Surrogate-model predictions

baddeleyite-type HfO2, Si-Cu pair (Si_Hf–Cu_Hf) / ML-HSE06 hybrid DFT / binding energy (positive if they attract) (Cu_Hf(0) + Si_Hf(+1) → Cu_Hf–Si_Hf(+1)): 0.99 eV
wurtzite AlN, Sr-Ge pair (Sr_Al–Ge_Al) / ML-estimated HSE06 hybrid DFT (remark: shallow levels aren't counted) / transition level above valence band (+1/0): 0.84 eV
monoclinic HfZrO4 in Pc, Te-Ta pair (Te_O–Ta_Hf), compositionally ordered alloy / ML-predicted HSE06 hybrid DFT (remark: shallow levels aren't counted) / transition level below conduction band (+1/0): 1.06 eV
rutile GeO2 in P42/mnm, C hopping between interstitial positions, 2- charge state / ML-estimated HSE06 hybrid DFT / migration barrier: 1.82 eV
monoclinic ZrO2 in P21/c, C-Si pair (C_i–Si_Zr) / ML-estimated HSE06 hybrid DFT (remark: shallow levels aren't counted) / transition level above valence band (+4/+2): 2.57 eV
In2O3 in Ia-3, Cr migration by the interstitial mechanism, bixbyite, charge +1 / ML-predicted HSE06 hybrid DFT / migration barrier: 0.79 eV
hexagonal La2O3 in P-3m1, Ga-Ca pair (Ga_La–Ca_La) / surrogate HSE06 hybrid DFT / binding energy (positive if they attract) (Fermi level at the conduction band's bottom): -0.07 eV
CaF2 in Fm-3m, Nb migration by the vacancy mechanism, fluorite-type, on Ca's site, paired with a vacancy of Ca, charge -1 / estimated r2SCAN meta-GGA / migration barrier: 2.41 eV
alpha-Al2O3 in R-3c, Y-Sc pair (Y_Al–Sc_Al) / estimated HSE06 hybrid DFT (remark: shallow levels aren't counted) / transition level below conduction band (+2/+1): 8.07 eV
wurtzite GaN, S-F pair (S_N–F_N) / ML-HSE06 hybrid DFT / binding energy (positive if they attract) (F_N(+2) + S_N(+1) → F_N–S_N(+3)): -0.79 eV
diamond cubic Si, defect pair of interstitial vanadium and an As substitutional / surrogate HSE06 hybrid DFT / binding energy (positive if they attract) (between neutral defects): 0.49 eV
cubic MgO in Fm-3m, H-C pair (H_i–C_O) / ML-HSE06 hybrid DFT / binding energy (positive if they attract) (Fermi level at the valence band's top): -2.06 eV
zinc-blende GaP, Mg-In pair (Mg_Ga–In_Ga) / estimated HSE06 hybrid DFT / binding energy (positive if they attract) (In_Ga(0) + Mg_Ga(-1) → In_Ga–Mg_Ga(-1)): 0 eV
2H-MoS2, Be-O pair (Be_i–O_S) / ML-estimated HSE06 hybrid DFT (remark: shallow levels aren't counted) / transition level above valence band (+2/+1): 0.85 eV
B4 ZnO, Sc-Cu pair (Sc_Zn–Cu_Zn) / ML-estimated HSE06 hybrid DFT (remark: shallow levels aren't counted) / transition level above valence band (+1/0): 2.23 eV
zircon-type ZrSiO4, P-Ba pair (P_Zr–Ba_Si) / ML-predicted HSE06 hybrid DFT / binding energy (positive if they attract) (Ba_Si(+2) + P_Zr(+1) → Ba_Si–P_Zr(+3)): 1.14 eV
monoclinic InGaZnO4 in P2/m, Ti-Ge pair (Ti_Ga–Ge_Zn), compositionally ordered alloy / ML-HSE06 hybrid DFT / binding energy (positive if they attract) (Fermi level at mid-gap): -0.59 eV
zinc-blende ZnTe in F-43m, vacancy-mediated Si diffusion on the Zn sublattice, 2- charge state / estimated r2SCAN meta-GGA / migration barrier: 1.69 eV
HfSiO4 in I41/amd, Te on O's site next to interstitial Mn / surrogate HSE06 hybrid DFT (remark: shallow levels aren't counted) / transition level below conduction band (0/-1): 1.55 eV
anatase (TiO2), F-Fe pair (F_i–Fe_Ti) / ML-estimated HSE06 hybrid DFT / binding energy (positive if they attract) (Fe_Ti(0) + F_i(0) → Fe_Ti–F_i(0)): 0.3 eV
cubic diamond (C), C-Pt pair (C_i–Pt_C) / ML-predicted HSE06 hybrid DFT (remark: shallow levels aren't counted) / transition level above valence band (0/-1): 3.02 eV
rutile SnO2, In-Cu pair (In_Sn–Cu_Sn) / ML-estimated HSE06 hybrid DFT / binding energy (positive if they attract) (Cu_Sn(-2) + In_Sn(-1) → Cu_Sn–In_Sn(-3)): -0.47 eV
β-Si3N4, Sn-B pair (Sn_Si–B_Si) / surrogate HSE06 hybrid DFT (remark: shallow levels aren't counted) / transition level above valence band (0/-1): 0.9 eV
2H-WSe2 in P63/mmc, C on Se's site next to interstitial Mn / surrogate HSE06 hybrid DFT / binding energy (positive if they attract) (Fermi level at the conduction band's bottom): 1.66 eV
zinc-blende InP in F-43m, Li-As pair (Li_i–As_P) / surrogate HSE06 hybrid DFT / binding energy (positive if they attract) (As_P(0) + Li_i(+1) → As_P–Li_i(+1)): 0.02 eV
3C-SiC, N-Be pair (N_C–Be_Si) / ML-predicted HSE06 hybrid DFT / binding energy (positive if they attract) (Be_Si(-1) + N_C(+1) → Be_Si–N_C(0)): 1.17 eV
BAs in F-43m, Hf migration by the interstitial mechanism, zinc-blende, charge 0 / ML-estimated r2SCAN meta-GGA / migration barrier: 1.96 eV
sphalerite (ZnS), C-Al pair (C_i–Al_Zn) / ML-HSE06 hybrid DFT (remark: shallow levels aren't counted) / transition level above valence band (+2/+1): 0.49 eV
α-quartz SiO2 in P3221, Cu-Cu pair (Cu_i–Cu_i) / ML-HSE06 hybrid DFT (remark: shallow levels aren't counted) / transition level above valence band (+2/0): 4.11 eV
zinc-blende GaAs, Si-F pair (Si_As–F_As) / ML-HSE06 hybrid DFT / binding energy (positive if they attract) (F_As(+2) + Si_As(-1) → F_As–Si_As(+1)): 0.65 eV
bixbyite Y2O3 in Ia-3, S hopping between interstitial positions, neutral charge state / surrogate r2SCAN meta-GGA / migration barrier: 1.18 eV
WC-type TaN in P-6m2, vacancy-mediated Co diffusion on the N sublattice / surrogate r2SCAN meta-GGA / migration barrier: 4.85 eV